Output of a DFT surrogate:

We ran ML-r2SCAN on V4Ga3GeW6Au12 in Pnma and found that its formation enthalpy with spin-orbit coupling is -0.07 eV atom⁻¹.